Machine-learning estimates, not calculations

[estimated r²SCAN+rVV10] tetragonal AgYTe₂ (100)/rock-salt LuN (100): separation work = 0.42 J m⁻²
[estimated r²SCAN+rVV10] P6/mmm LaCu2(0001) on F-43m AlP(111)A (remark: this method failed a lab check: work of separation): separation work = 1.95 J m⁻²